{"formula": "Sn5Ba6", "sg": "C2/m", "xc": "ML-r2SCAN+rVV10", "isochoric specific heat at 298 K [J/(g K)]": 0.190}
{"formula": "Na2AlPd2WO6F3", "sg": "P21/c", "xc": "ML-r2SCAN", "isochoric specific heat at 298 K [J/(g K)]": 0.470}
{"formula": "Co5IrS8", "sg": "F-43m", "xc": "ML-r2SCAN", "isochoric specific heat at 298 K [J/(g K)]": 0.402}
{"formula": "MgCoTeO6", "sg": "P312", "xc": "ML-r2SCAN+U", "isochoric specific heat at 298 K [J/(g K)]": 0.516}
{"formula": "ordered Al0.5Ga0.5PO4", "sg": "P21/m", "xc": "ML-r2SCAN+U", "isochoric specific heat at 298 K [J/(g K)]": 0.651}
{"formula": "Hf3Co4Be7Si", "sg": "Fm-3m", "xc": "ML-r2SCAN", "isochoric specific heat at 298 K [J/(g K)]": 0.343}
{"formula": "ordered Na0.5Li0.5MnF3", "sg": "R3", "xc": "ML-r2SCAN+U", "isochoric specific heat at 298 K [J/(g K)]": 0.849}
{"formula": "(O2)SnF5", "sg": "C2", "xc": "ML-r2SCAN", "isochoric specific heat at 298 K [J/(g K)]": 0.672}
{"formula": "Ba4CaZr5O15", "sg": "P4/m", "xc": "ML-r2SCAN", "isochoric specific heat at 298 K [J/(g K)]": 0.403}
{"formula": "Ga2InTe3", "sg": "C2/m", "xc": "ML-r2SCAN+rVV10", "isochoric specific heat at 298 K [J/(g K)]": 0.225}
{"formula": "LaPd2Ga2", "sg": "I4/mmm", "xc": "ML-r2SCAN", "isochoric specific heat at 298 K [J/(g K)]": 0.248}
{"formula": "Li3Co2Si2", "sg": "Immm", "xc": "ML-r2SCAN", "isochoric specific heat at 298 K [J/(g K)]": 0.764}
{"formula": "C3InO", "sg": "Cmcm", "xc": "ML-r2SCAN", "isochoric specific heat at 298 K [J/(g K)]": 0.439}
{"formula": "LaBiAl2O6", "sg": "Cmc21", "xc": "ML-r2SCAN", "isochoric specific heat at 298 K [J/(g K)]": 0.375}
{"formula": "YCuIn", "sg": "P-62m", "xc": "ML-r2SCAN", "isochoric specific heat at 298 K [J/(g K)]": 0.271}
{"formula": "In4SnO7", "sg": "Pmn21", "xc": "ML-r2SCAN", "isochoric specific heat at 298 K [J/(g K)]": 0.350}